Estimates from a network trained on simulations for known or invented materials (not first-principles results)

With ML-r²SCAN+U, we obtain for CaMnSnO4 (Imma) an n-type DOS effective mass of 0.3 m₀.

Calculations on monoclinic C16H15N (P21, no. 4) with ML-r²SCAN+rVV10 yield an n-type DOS effective mass of 5 m₀.

Calculations on H19C24S2BrO4 (P-1) with ML-r²SCAN+rVV10 yield an n-type DOS effective mass of 8 m₀.

With ML-r²SCAN+rVV10, we obtain for triclinic CsTaW3Se2S6 (P1, no. 1) an n-type DOS effective mass of 3 m₀.

Calculations on trigonal BaCd2AsP (P3m1, no. 156) with ML-r²SCAN+rVV10 yield an n-type DOS effective mass of 0.17 m₀.

Calculations on Li2SeF6 (P-31m) with ML-r²SCAN+rVV10 yield an n-type DOS effective mass of 4 m₀.

With ML-r²SCAN, we obtain for rhombohedral Sr6Bi2Ga12O27 (R3, no. 146) an n-type DOS effective mass of 1.8 m₀.

With ML-r²SCAN+U, we obtain for LaAgFe2O6 (Pm) an n-type DOS effective mass of 1.9 m₀.

With ML-r²SCAN+rVV10, we obtain for Li2PoSe2S (Cmc21) an n-type DOS effective mass of 1.3 m₀.

Calculations on monoclinic Sc2NiPtSb2 (Pm, no. 6) with ML-r²SCAN yield an n-type DOS effective mass of 1.9 m₀.

Calculations on triclinic C28H30MnN6O8Ru2 (P-1, no. 2) with ML-r²SCAN+rVV10 yield an n-type DOS effective mass of 7 m₀.

Calculations on orthorhombic KLiUSe3 (Cmcm, no. 63) with ML-r²SCAN+rVV10 yield an n-type DOS effective mass of 6 m₀.

With ML-r²SCAN+rVV10, we obtain for C24F38Ge2 (P-1) an n-type DOS effective mass of 5 m₀.

With ML-r²SCAN, we obtain for Rb3In(PO4)2 (C2/m) an n-type DOS effective mass of 0.5 m₀.

With ML-r²SCAN+rVV10, we obtain for orthorhombic SbS (P212121, no. 19) an n-type DOS effective mass of 1.1 m₀.

With ML-r²SCAN+rVV10, we obtain for triclinic Li5H16CdN2O9P2 (P-1, no. 2) an n-type DOS effective mass of 0.7 m₀.

With ML-r²SCAN+rVV10, we obtain for trigonal W3MoS14 (P3m1, no. 156) an n-type DOS effective mass of 3 m₀.

With ML-r²SCAN+U, we obtain for PbMnIrO6 (P-31c) an n-type DOS effective mass of 5 m₀.

With ML-r²SCAN+rVV10, we obtain for monoclinic Sr9Ag8F42 (C2/c, no. 15) an n-type DOS effective mass of 14 m₀.

With ML-r²SCAN, we obtain for rhombohedral LiBa3AuO6 (R-3c, no. 167) an n-type DOS effective mass of 12 m₀.

Calculations on monoclinic AgAl5S8 (C2, no. 5) with ML-r²SCAN yield an n-type DOS effective mass of 0.5 m₀.

Calculations on triclinic C18H26N2Si20Yb2 (P-1, no. 2) with ML-r²SCAN+rVV10 yield an n-type DOS effective mass of 3 m₀.

Calculations on cubic LaBi2Te4I (P-43m, no. 215) with ML-r²SCAN+rVV10 yield an n-type DOS effective mass of 0.5 m₀.

Calculations on monoclinic Sr2ScTaN5 (P21, no. 4) with ML-r²SCAN yield an n-type DOS effective mass of 4 m₀.